Approximate values from a learned model.

Y5Pd3O (space group P63/mcm) by ML-DFT (r2SCAN) -> resistivity times mean free path along worst axis 33.6 ×10⁻¹⁶ Ω m²
Hf3Ge2 (space group R-3) by ML-DFT (r2SCAN) -> resistivity times mean free path along worst axis 26.1 ×10⁻¹⁶ Ω m²
CaYAl12Ag12 (space group P2/m, #10) by ML-DFT (r2SCAN) -> resistivity times mean free path along worst axis 27.8 ×10⁻¹⁶ Ω m²
CaMnNiAs2 (space group I-4m2, #119) by ML-DFT (r2SCAN) -> resistivity times mean free path along worst axis 22.0 ×10⁻¹⁶ Ω m²
Ir2As3Te (space group P21, #4) by ML-DFT (r2SCAN) -> resistivity times mean free path along worst axis 47.4 ×10⁻¹⁶ Ω m²
Ag2AlSn3Ge3 (space group Imma, #74) by ML-DFT (r2SCAN) -> resistivity times mean free path along worst axis 30.0 ×10⁻¹⁶ Ω m²
ScTaVIr2 (space group Ibca) by ML-DFT (r2SCAN) -> resistivity times mean free path along worst axis 21.8 ×10⁻¹⁶ Ω m²
Hf6N (space group P-31m) by ML-DFT (r2SCAN) -> resistivity times mean free path along worst axis 28.8 ×10⁻¹⁶ Ω m²
La4CoGe (space group P21/m, #11) by ML-DFT (r2SCAN) -> resistivity times mean free path along worst axis 42.5 ×10⁻¹⁶ Ω m²
Mg5Rh (space group C2/m, #12) by ML-DFT (r2SCAN) -> resistivity times mean free path along worst axis 18.8 ×10⁻¹⁶ Ω m²
Fe2Co5Ir (space group I4/mmm, #139) by ML-DFT (r2SCAN) -> resistivity times mean free path along worst axis 10.2 ×10⁻¹⁶ Ω m²
La3Tb3Mg9Ga3Au14 (space group P2221) by ML-DFT (r2SCAN) -> resistivity times mean free path along worst axis 35.9 ×10⁻¹⁶ Ω m²
Co3GaIr12 (space group P4/mmm, #123) by ML-DFT (r2SCAN) -> resistivity times mean free path along worst axis 13.0 ×10⁻¹⁶ Ω m²
Y2GeZn4Ga3 (space group P-4m2) by ML-DFT (r2SCAN) -> resistivity times mean free path along worst axis 37.4 ×10⁻¹⁶ Ω m²
Sc3Ge2Se5 (space group P2/m, #10) by ML-DFT (r2SCAN) -> resistivity times mean free path along worst axis 172 ×10⁻¹⁶ Ω m²
BaAuIn (space group P-6m2, #187) by ML-DFT (r2SCAN) -> resistivity times mean free path along worst axis 24.1 ×10⁻¹⁶ Ω m²
Sr2Zn4SnCd3 (space group P-4m2, #115) by ML-DFT (r2SCAN) -> resistivity times mean free path along worst axis 27.2 ×10⁻¹⁶ Ω m²
LaMgFeSnAu (space group Pmma, #51) by ML-DFT (r2SCAN) -> resistivity times mean free path along worst axis 48.8 ×10⁻¹⁶ Ω m²
Pd4Ru3Au2 (space group C2/m, #12) by ML-DFT (r2SCAN) -> resistivity times mean free path along worst axis 16.9 ×10⁻¹⁶ Ω m²
TiFe6Si (space group P-6m2) by ML-DFT (r2SCAN) -> resistivity times mean free path along worst axis 19.2 ×10⁻¹⁶ Ω m²
Y2Sb3SI4 (space group P-3m1, #164) by ML-r2SCAN+rVV10 -> resistivity times mean free path along worst axis 893 ×10⁻¹⁶ Ω m²
iron palladium (space group Pmma, #51) by ML-DFT (r2SCAN) -> resistivity times mean free path along worst axis 12.0 ×10⁻¹⁶ Ω m²
Mg5Pd6Ga (space group Immm) by ML-DFT (r2SCAN) -> resistivity times mean free path along worst axis 11.7 ×10⁻¹⁶ Ω m²
Ir5Ge2 (space group P4/mmm, #123) by ML-DFT (r2SCAN) -> resistivity times mean free path along worst axis 28.2 ×10⁻¹⁶ Ω m²
La7Ir2Si2 (space group R-3, #148) by ML-DFT (r2SCAN) -> resistivity times mean free path along worst axis 42.8 ×10⁻¹⁶ Ω m²
ScNb5C6 (space group C2/m, #12) by ML-DFT (r2SCAN) -> resistivity times mean free path along worst axis 12.6 ×10⁻¹⁶ Ω m²
V2NiSi2 (space group C2/m, #12) by ML-DFT (r2SCAN) -> resistivity times mean free path along worst axis 80 ×10⁻¹⁶ Ω m²
Mg2AgAu (space group P4/mmm, #123) by ML-DFT (r2SCAN) -> resistivity times mean free path along worst axis 10.2 ×10⁻¹⁶ Ω m²
Mg4Ti3Ag12Ir (space group P4/mmm, #123) by ML-DFT (r2SCAN) -> resistivity times mean free path along worst axis 30.8 ×10⁻¹⁶ Ω m²
Ti3Ni2Au (space group P4/mmm, #123) by ML-DFT (r2SCAN) -> resistivity times mean free path along worst axis 20.0 ×10⁻¹⁶ Ω m²
Ca12Cu5In (space group Immm, #71) by ML-DFT (r2SCAN) -> resistivity times mean free path along worst axis 37.2 ×10⁻¹⁶ Ω m²
Rh3Cu2Al (space group P-3m1, #164) by ML-DFT (r2SCAN) -> resistivity times mean free path along worst axis 9.9 ×10⁻¹⁶ Ω m²